crystal & space group & case & functional & remark & result \\
\hline
monoclinic Na$_{2}$InTi(VO$_{4}$)$_{3}$ & No. 9 & - & ML-r2SCAN meta-GGA & - & isotopically pure average lattice thermal conductivity at 300 K (r2SCAN, BTE) 1.26 W/m-K \\
monoclinic Ba$_{4}$NTe & No. 15 & - & ML-r2SCAN meta-GGA & - & ρ(300 K) 112 uOhm cm \\
tetragonal Ca$_{4}$Pd$_{3}$ & No. 139 & (103) facet & ML-r2SCAN meta-GGA & - & work function 2.76 eV \\
amorphous As68Sc32 oxynitride with 10% N & - & - & ML-r2SCAN meta-GGA & a learned potential made the glass & ΔE$_{f}$ -2.26 eV per atom \\